Estimates from a network trained on simulations for real and hypothetical materials (not calculations):

According to ML-HSE06, Ga$_{8}$Ge$_{7}$PbSe$_{8}$ in Fm-3m has an optical permittivity ε$_{opt}$ of 11.0.

According to ML-r²SCAN, vanadium rhodium arsenide (V$_{2}$RhAs) in P2$_{1}$/m has an estimated electronic band gap of 0.00 eV.

According to ML-HSE06, the (010) facet of potassium mercury niobium oxide (KHgNbO$_{4}$) in Cmcm (from the bulk band edges) has an ionisation energy of 7.10 eV.

According to ML-r²SCAN+rVV10, calcium magnesium sulfide (CaMg$_{4}$S$_{5}$) in C2/m (remark: without LO-TO splitting) has a highest Γ-point phonon frequency of 361 cm^-1.

At the ML-r²SCAN+D3 level, a-Ge–Si–As–Te–Se (3 at.% Ge, 14 at.% Si, 23 at.% As, 31 at.% Te and 29 at.% Se) (remark: a learned potential made the glass) shows an estimated E$_{g}$ excluding tail states of 1.41 eV.

According to ML-r²SCAN, LiAlSi2As4 in Pc has an effective hole mass of 0.49 m0.

At the ML-r²SCAN level, Sb8CO3 in C2/m shows a modulus of rigidity of 13.5 GPa.

At the ML-r²SCAN level, a Be$_{4}$Sb$_{2}$S(101) slab in I-4m2 shows a specific surface energy of 0.47 J/m^2.